Approximate values from a learned model for possibly hypothetical materials.

Task: estimate the ML-r2SCAN+rVV10 result for a NbSe2(0001)/MoSe2(0001) junction.
Answer: shortest interfacial contact distance 3.52 angstrom

Task: estimate the ML-r2SCAN+rVV10 result for a TiSb2(101)/Te2SO7(010) junction.
Answer: shortest interfacial contact distance 2.08 angstrom

Q: What does ML-r2SCAN+rVV10 give for a NbP(001)/ScPtSb(100) junction?
A: The shortest interfacial contact distance is 2.62 angstrom.

Task: estimate the ML-r2SCAN+rVV10 result for an AlAsO4(0001)/CaPdF6(01-12) junction.
Answer: shortest interfacial contact distance 1.83 angstrom

Q: What does ML-r2SCAN+rVV10 give for a ZrMo2(100)/4H SiC(10-10) junction?
A: The shortest interfacial contact distance is 2.14 angstrom.

Task: estimate the ML-r2SCAN+rVV10 result for Fm-3m Pt(100) on P42/mnm SnO2(100).
Answer: shortest interfacial contact distance 2.00 angstrom

Task: estimate the ML-r2SCAN+rVV10 result for a NiSb2(101)/ZnTe(110) junction.
Answer: shortest interfacial contact distance 2.54 angstrom

Q: What does ML-r2SCAN+rVV10 give for a NbRu(111)/Si2N2O(110) junction?
A: The shortest interfacial contact distance is 2.04 angstrom.

Q: What does ML-r2SCAN+rVV10 give for a MgTe(11-20)/KCl(100) junction?
A: The shortest interfacial contact distance is 2.51 angstrom.

Q: What does ML-r2SCAN+rVV10 give for a NdCd(100)/ZnGa2Se4(001) junction, lattice match 2?
A: The shortest interfacial contact distance is 2.83 angstrom.

Q: What does ML-r2SCAN+rVV10 give for I4/mcm Fe2B(101) on Fm-3m Au(100), fit 3?
A: The shortest interfacial contact distance is 2.28 angstrom.

Q: What does ML-r2SCAN+rVV10 give for a NbRu(110)/FePd(001) junction?
A: The shortest interfacial contact distance is 2.53 angstrom.

Task: estimate the ML-r2SCAN+rVV10 result for a WC(11-20)/LaPt2(110) junction.
Answer: shortest interfacial contact distance 2.12 angstrom

Task: estimate the ML-r2SCAN+rVV10 result for a Ta2N(0001)/YCuS2(001) junction.
Answer: shortest interfacial contact distance 2.40 angstrom

Q: What does ML-r2SCAN+rVV10 give for a hexagonal MoTe2(0001)/rhombohedral LaAlO3(11-20) junction?
A: The shortest interfacial contact distance is 3.15 angstrom.

Task: estimate the ML-r2SCAN+rVV10 result for a Cu2SiSe3(010)/Bi2TeO6(110) junction.
Answer: shortest interfacial contact distance 1.67 angstrom

Task: estimate the ML-r2SCAN+rVV10 result for a CaMgC2O6(10-11)/AgScO2(0001) junction.
Answer: shortest interfacial contact distance 2.13 angstrom

Q: What does ML-r2SCAN+rVV10 give for an Y3Ge5(011)/Nb(110) junction?
A: The shortest interfacial contact distance is 2.59 angstrom.

Task: estimate the ML-r2SCAN+rVV10 result for a LiI(100)/cubic GeTe(110) junction.
Answer: shortest interfacial contact distance 3.15 angstrom

Q: What does ML-r2SCAN+rVV10 give for a GeSe(001)/Ge2Sb2Te5(0001) junction?
A: The shortest interfacial contact distance is 3.33 angstrom.

Task: estimate the ML-r2SCAN+rVV10 result for a Ti(10-11)/Sc2S3(001) junction.
Answer: shortest interfacial contact distance 2.42 angstrom

Q: What does ML-r2SCAN+rVV10 give for Pm-3m FeNi3(100) on Fm-3m CoO(100)?
A: The shortest interfacial contact distance is 2.01 angstrom.

Q: What does ML-r2SCAN+rVV10 give for a Li(110)/SnSe(100) (Pnma) junction?
A: The shortest interfacial contact distance is 2.47 angstrom.

Q: What does ML-r2SCAN+rVV10 give for a SrCl2(110)/TlBr(110) junction?
A: The shortest interfacial contact distance is 3.05 angstrom.